These calculated values have been blurred a little, so none is exact

formula, symmetry, case, theory, remark, result
cubic BN, -, C on N's site next to O on N's site, approximate HSE06, -, "complex binding energy, C_N(-1) + O_N(+1) → C_N–O_N(0) 0.67 eV"
polar orthorhombic HfO2, -, Ta on Hf's site next to interstitial H, approximate HSE06, -, binding energy (positive if they attract) (Ta_Hf(0) + H_i(-1) → Ta_Hf–H_i(-1)) 0.21 eV
alpha-GaN, -, complex of arsenic substituting for nitrogen and cadmium at a gallium site, approximate HSE06, As_N–Cd_Ga can rearrange into a lower defect, energy gain upon As_N(+1) + Cd_Ga(0) → As_N–Cd_Ga(+1) 0.86 eV
HfZrO4, Pc, "W occupying one Hf site and a single O interstitial on neighbouring sites, an ordered alloy", approximate HSE06, -, binding energy (positive if they attract) (Fermi level at mid-gap) 1.19 eV
α-quartz SiO2, -, K atom at an interstitial site beside Al on the Si site, approximate HSE06, the host may rearrange around Al_Si–K_i(-2); some electrons of Al_Si–K_i(-2) may be the host's own; the host may rearrange around K_i(-1), binding energy (positive if they attract) (Al_Si(-1) + K_i(-1) → Al_Si–K_i(-2)) 0.48 eV
4H-SiC, P63mc, Ti substituting for Si adjacent to the P-on-Si substitution, approximate HSE06, -, binding energy when E_F lies at the valence band's top 0.53 eV
ZB GaAs, -, B on Ga's site next to Cu on Ga's site, approximate HSE06, -, binding energy (positive if they attract) (between neutral defects) 0.06 eV
β-Ga2O3, C2/m, Ga at an interstitial site next to substitutional Al on the Ga site, approximate HSE06, -, neutral binding energy 0.35 eV
diamond (C), -, Al_C-N_C pair, approximate HSE06, -, binding energy for all-neutral constituents 5.58 eV
monoclinic ZrO2, -, single La atom replacing Zr immediately neighbouring a vacant O site, approximate HSE06, -, binding energy (positive if they attract) (La_Zr(-1) + v_O(-1) → La_Zr–v_O(-2)) 0.07 eV
alpha-Al2O3, R-3c, Mg on Al's site next to Ti on Al's site, approximate HSE06, -, energy released by the reaction Mg_Al(0) + Ti_Al(+1) → Mg_Al–Ti_Al(+1) 0.61 eV